ML estimates for real and hypothetical materials (not calculations):

Calculations on HfGaSi4Ni2Pd2 [I4/mmm] with ML-DFT (r2SCAN) yield a ΔE_f of -0.54 eV atom⁻¹.
With ML-r2SCAN+U, we obtain for Ba3SrO3 [P4/nmm] a ΔE_f of -2.41 eV atom⁻¹.
With ML-hybrid DFT (HSE06), we obtain for Mg3Zr2Ga4O12 [Ibam] a ΔE_f of -2.50 eV atom⁻¹.
Calculations on Mn6Ga17Co10Cu2 [P-3m1] with ML-DFT (r2SCAN) yield a ΔE_f of -0.18 eV atom⁻¹.